Estimates from a network trained on simulations for materials that may not exist

Ca<sub>5</sub>SeS<sub>4</sub> in C2/m, fluorine substitutional on selenium (FSe), in the growth limit that most favours this defect by ML-r²SCAN with HSE06 band edges (remark: further charges may be stable) => formation energy with Fermi level in mid gap -0.38 eV
lithium tetraselenophosphate (Li<sub>3</sub>PSe<sub>4</sub>) in Pmn2<sub>1</sub>, chlorine substitutional on selenium (ClSe), in the growth limit that most favours this defect by ML-r²SCAN with HSE06 band edges (remark: further charges may be stable) => formation energy with Fermi level in mid gap 1.49 eV
Cd<sub>2</sub>SO<sub>6</sub>H<sub>2</sub> in C2/c, nitrogen substitutional on oxygen (NO), in the growth limit that most favours this defect by ML-r²SCAN with HSE06 band edges (remark: further charges may be stable) => formation energy with Fermi level in mid gap 3.56 eV
BeSiP<sub>2</sub> in Pna2<sub>1</sub>, silicon vacancy (VSi), in the growth limit that most favours this defect by ML-r²SCAN with HSE06 band edges (remark: further charges may be stable) => formation energy with Fermi level in mid gap 2.67 eV
lanthanum(III) molybdate (La<sub>2</sub>Mo<sub>3</sub>O<sub>12</sub>) in P2<sub>1</sub>/c, molybdenum on the lanthanum site (MoLa), in the growth limit that most favours this defect by ML-r²SCAN with HSE06 band edges (remark: further charges may be stable) => formation energy with Fermi level in mid gap 1.91 eV
Ce<sub>2</sub>Si<sub>2</sub>S<sub>7</sub> in P-1, rhodium substitutional on cerium (RhCe), in the growth limit that most favours this defect by ML-r²SCAN+rVV10 with HSE06 band edges (remark: further charges may be stable) => formation energy with Fermi level in mid gap 1.71 eV
CdCu<sub>2</sub>GeTe<sub>4</sub> in I-42m, nickel substitutional on copper (NiCu), in the growth limit that most favours this defect by ML-r²SCAN+rVV10 with HSE06 band edges (remark: further charges may be stable) => formation energy with Fermi level in mid gap 0.84 eV
BeAgSbTe3 in P21/m, no. 11, Sb vacancy (V_Sb), under the most favorable growth conditions for the defect by ML-r²SCAN+rVV10 with HSE06 band edges (remark: further charges may be stable) => formation energy with Fermi level in mid gap -0.09 eV
CuBSe<sub>2</sub> in Pna2<sub>1</sub>, arsenic substitutional on selenium (AsSe), in the growth limit that most favours this defect by ML-r²SCAN with HSE06 band edges (remark: further charges may be stable) => formation energy with Fermi level in mid gap 0.13 eV
AlGaHgGeAs<sub>4</sub> in P2<sub>1</sub>, sodium at an interstitial site (Na<sub>i</sub>) by an ML model of the study of a defect (r²SCAN+rVV10, against HSE06's band edges) (remark: further charges may be stable) => defect's formation energy in mid-gap, under the growth that favours it 1.23 eV
Li2BaPbO4 in I-42m, O vacancy, in the growth that favours it most by ML-r²SCAN with HSE06 band edges (remark: further charges may be stable) => formation energy with Fermi level in mid gap 0.77 eV
GaAl<sub>2</sub>Y<sub>3</sub>O<sub>9</sub> in Pm, carbon at an interstitial site (C<sub>i</sub>), in the growth limit that most favours this defect by ML-r²SCAN with HSE06 band edges (remark: further charges may be stable) => formation energy with Fermi level in mid gap 5.43 eV
Te<sub>3</sub>MoP<sub>4</sub>O<sub>22</sub> in Pnma, antimony substitutional on molybdenum (SbMo), in the growth limit that most favours this defect by ML-r²SCAN with HSE06 band edges (remark: further charges may be stable) => formation energy with Fermi level in mid gap 2.17 eV
Ga2GeS4 in Cccm, Ga on S's site, in the growth that favours it most by ML-r²SCAN+rVV10 with HSE06 band edges (remark: further charges may be stable) => formation energy with Fermi level in mid gap 2.42 eV
CdBeTe2 in Pna21, interstitial Te, in the growth that favours it most by ML-r²SCAN with HSE06 band edges (remark: further charges may be stable) => formation energy with Fermi level in mid gap 2.41 eV
Mg<sub>5</sub>TeS<sub>4</sub> in I4/mmm, tellurium on the sulfur site (TeS), in the growth limit that most favours this defect by ML-r²SCAN with HSE06 band edges (remark: further charges may be stable) => formation energy with Fermi level in mid gap 0.34 eV
Hf<sub>2</sub>ThO<sub>6</sub> in P-31m, oxygen interstitial (O<sub>i</sub>), in the growth limit that most favours this defect by ML-r²SCAN with HSE06 band edges (remark: further charges may be stable) => formation energy with Fermi level in mid gap 0.89 eV
Sn<sub>4</sub>FeZr<sub>3</sub>O<sub>12</sub> in P3m1, tin on the zirconium site (SnZr), in the growth limit that most favours this defect by ML-r²SCAN with HSE06 band edges (remark: further charges may be stable) => formation energy with Fermi level in mid gap 0.45 eV
CuSrSbS<sub>3</sub> in P1, phosphorus substitutional on sulfur (PS) by an ML model of the study of a defect (r²SCAN+rVV10, against HSE06's band edges) (remark: further charges may be stable) => defect's formation energy in mid-gap, under the growth that favours it 1.38 eV
Nb<sub>3</sub>Sc<sub>11</sub>O<sub>24</sub> in P1, molybdenum substitutional on niobium (MoNb) by an ML model of the study of a defect (r²SCAN, against HSE06's band edges) (remark: further charges may be stable) => defect's formation energy in mid-gap, under the growth that favours it -0.99 eV
scandium aluminate (ScAlO<sub>3</sub>) in Pna2<sub>1</sub>, magnesium substitutional on aluminum (MgAl) by an ML model of the study of a defect (r²SCAN, against HSE06's band edges, with one trapped carrier's self-interaction removed) (remark: further charges may be stable) => defect's formation energy in mid-gap, under the growth that favours it -0.14 eV
B<sub>2</sub>AlSb<sub>3</sub> in I-4m2, silicon substitutional on aluminum (SiAl), in the growth limit that most favours this defect by ML-r²SCAN+rVV10 with HSE06 band edges (remark: further charges may be stable) => formation energy with Fermi level in mid gap 1.03 eV
Cd<sub>2</sub>GeSiP<sub>4</sub> in I-4, aluminum substitutional on germanium (AlGe), in the growth limit that most favours this defect by ML-r²SCAN with HSE06 band edges (remark: further charges may be stable) => formation energy with Fermi level in mid gap 0.00 eV
barium oxide (BaO) in Fm-3m, scandium at an interstitial site (Sc<sub>i</sub>) by an ML model of the study of a defect (r²SCAN, against HSE06's band edges) (remark: further charges may be stable) => defect's formation energy in mid-gap, under the growth that favours it -0.78 eV